# Predictions of a model fitted to DFT for possibly hypothetical materials

With ML-hybrid DFT (HSE06), we obtain for Na$_2$HgSiTe$_4$ (space group I$\bar{4}$2m, tetragonal) an estimated band gap E$_g$ of 1.1 eV.
Calculations on P41212 Ti5Si4(001) on I41/amd NbBO4(110) with ML-r2SCAN+rVV10 (remark: this method failed a lab check) yield an interfacial work of separation of 2.2 J/m².